Surrogate-model predictions

Pm3̄m Pd₃Sn(110)/Fd3̄m SrPd₂(100) interface; ML-r2SCAN+rVV10; W_sep: 2.57 J/m^2
Pnma platinum monogermanide (001)/P6̄2m tantalum nitride (101̄0) interface; ML-r2SCAN+rVV10; W_sep: 2.94 J/m^2
Pnma platinum silicide (101)/P6₃/mmc Ta₃AlC₂(0001) interface; ML-r2SCAN+rVV10; W_sep: 4.25 J/m^2
P6/mmm CoSn(10-10) on Fm-3m Ag(111); ML-r2SCAN+rVV10; W_sep: 2.16 J/m^2
Im3̄m tungsten(100)/P6₃/mmc rhodium monotelluride (101̄0) interface; ML-r2SCAN+rVV10; W_sep: 3.55 J/m^2
Cu₃Au(111) on a sinoite-structured disilicon dinitride oxide (110) substrate; ML-r2SCAN+rVV10 (remark: this method failed its lab check); W_sep: 1.7 J/m^2
Pm3̄m TiTc(111)/P6₃/mmc cadmium(0001) interface; ML-r2SCAN+rVV10; W_sep: 2.4 J/m^2
Fm3̄m Co₂MnAl(100)/Pnma SrNbO₃(010) interface; ML-r2SCAN+rVV10; W_sep: 3.49 J/m^2
P3̄m1 calcium magnesium nitride (101̄1)/P2₁2₁2₁ ZnO₂H₂(101) interface; ML-r2SCAN+rVV10; W_sep: 0.84 J/m^2
P6/mmm La₁₀Si₈O₃(101̄0)/Pm3̄m TbHg(111) interface; ML-r2SCAN+rVV10; W_sep: 1.99 J/m^2
P3̄m1 SrMg₂Bi₂(0001)/R3̄ chromium germanium telluride (0001) interface; ML-r2SCAN+rVV10; W_sep: 0.43 J/m^2
Pbcn FeAl3Si2(001) on Pm-3m ZrIr3(100); ML-r2SCAN+rVV10; W_sep: 5.82 J/m^2
F4̄3m LiAlSi(110)/F4̄3m cadmium selenide (110) interface; ML-r2SCAN+rVV10; W_sep: 1.41 J/m^2
F4̄3m zinc telluride (111)B/P6₃/mmc molybdenum diselenide (0001) interface; ML-r2SCAN+rVV10; W_sep: 0.23 J/m^2
P6₃/mmc Hf₃Al₃C₅(0001)/P3̄m1 zirconium ditelluride (0001) interface; ML-r2SCAN+rVV10; W_sep: 1.22 J/m^2
F4̄3m gallium nitride (110)/Immm Na₂PtO₂(001) interface; ML-r2SCAN+rVV10; W_sep: 1.96 J/m^2
Pm-3m CuAu3(110) on P21/c LaTaO4(100); ML-r2SCAN+rVV10 (remark: this method failed a lab check: work of separation); W_sep: 1.08 J/m^2
P6₃/mcm Zr₅Al₃C(101̄0)/Fm3̄m aluminum(110) interface; ML-r2SCAN+rVV10; W_sep: 2.75 J/m^2
P4/nmm TaMoN(001) on F-43m ZnTe(100); ML-r2SCAN+rVV10 (remark: this method failed a lab check: work of separation); W_sep: 1.02 J/m^2
Pm-3n Nb3Au(100) on Fm-3m Co2MnSn(100); ML-r2SCAN+rVV10; W_sep: 4.46 J/m^2
I4/mmm tungsten disilicide (001)/Pm3̄m AuZn(110) interface; ML-r2SCAN+rVV10; W_sep: 2.4 J/m^2
Fdd2 Sr₃As₄(110)/R3̄m LaCuO₂(011̄2) interface; ML-r2SCAN+rVV10; W_sep: 0.85 J/m^2
P6₃/mmc Ta₂GaC(0001)/I4/mmm molybdenum disilicide (101) interface; ML-r2SCAN+rVV10; W_sep: 4.67 J/m^2
P6₃/mmc AlTi₄N₃(0001)/R3̄c rhodium trifluoride (011̄2) interface; ML-r2SCAN+rVV10 (remark: this method failed a lab check: work of separation); W_sep: 5.05 J/m^2